ML estimates for possibly hypothetical materials.

Formula & Space group & Functional & R2SCAN gap without the coupling [eV] \\
\hline
C$_{13}$H$_{10}$Br$_2$FPO & P-1 & ML-DFT-r2SCAN & 3.50 \\